Rough figures, taken from calculations and perturbed at random.

For a system consisting of Mg on Hf's site next to Mg on Hf's site in HfO2 (Pca21), the approximate HSE06 hybrid DFT metastable (3−/2−) charge transition level below the CBM is about 3.79 eV.
For N dissolved in Ru at 400 K, the grain boundary segregation energy for the lowest-energy site at the approximate r2SCAN meta-GGA level of theory is about -1.9 eV.
[approximate HSE06 hybrid DFT] The complex binding energy (Fermi energy at mid-gap, energy cost of separating the pair) for a Zn$_\text{Si}$-Sb$_\text{Si}$ pair in Si-I is about 1.25 eV.
The predicted conduction band offset E$_{c}$(β-Al$_{0.5}$In$_{0.5}$GaO$_{3}$) − E$_{c}$(β-In$_{0.5}$Ga$_{1.5}$O$_{3}$) for β-Ga$_{1.5}$In$_{0.5}$O$_{3}$/β-In$_{0.5}$Al$_{0.5}$GaO$_{3}$, strained to β-Al$_{0.5}$In$_{0.5}$GaO$_{3}$ (010), using approximate dielectric-dependent hybrid+SOC, is about 0.63 eV.
Approximate r2SCAN+rVV10 with HSE06 band edges conduction band offset E$_{c}$(SnSe$_{2}$) − E$_{c}$(GeH) for SnSe2 on GeH (remark: unreliable, as it has next to no gap): -1.67 eV.
In the approximate r2SCAN meta-GGA description of Si dissolved in Au at 750 K, the free energy of grain boundary segregation is -0.70 eV.
Approximate HSE06+SOC puts the change in n-type Schottky barrier height for In for Si in plane 4 (site 1, with 4 Si as neighbours) at a contact of amorphous Ti0.50Si0.50 on Si, sample 11 at 0.46 eV.
Approximate r2SCAN+rVV10 with HSE06 band edges puts the valence band offset E$_{v}$(PtS$_{2}$) − E$_{v}$(WTe$_{2}$) for a bilayer with WTe$_{2}$ on top of PtS$_{2}$ (remark: this method failed a lab check: barrier for holes) at -2.28 eV.
The value we adopt for the approximate r2SCAN (VASP, relaxed, force limit: 0.01, spin orbit: False) change in n-type Schottky barrier height of wide sample 8 of the a-Ti$_{0.50}$(Si,Ge)0.50/Si$_{0.5}$Ge$_{0.5}$ interface with the Ge atom at film site 4 replaced by Sb (coordination shell of 1 Ti, 3 Ge and 1 Si) is about -0.09 eV.
[approximate r2SCAN meta-GGA] The dopant energy on the In sublattice deep inside In$_{0.5}$Ga$_{0.5}$As, relative to the primary interface site for an interfacial Cd impurity occupying the Al, Ga or In site in the In$_{0.5}$Al$_{0.5}$As-on-In$_{0.5}$Ga$_{0.5}$As(001) heterostructure (1.44×10¹⁴ per cm²) is 0.1 eV.
If you need the conduction band offset E$_{c}$(Ca$_{3}$VN$_{3}$) − E$_{c}$(SrSb$_{2}$O$_{6}$) for Cmcm Ca3VN3(100) on P-31m SrSb2O6(10-12), approximate r2SCAN+rVV10 with HSE06 band edges gives 1.5 eV.
We report the approximate HSE06 hybrid DFT complex binding energy (As$_\text{Ge}$[+] + As$_\text{Ge}$[+] + 2 e⁻ ⇌ (As$_\text{Ge}$–As$_\text{Ge}$)[0], energy cost of separating the pair) for an As$_\text{Ge}$-As$_\text{Ge}$ pair in diamond-cubic Ge as -0.21 eV.
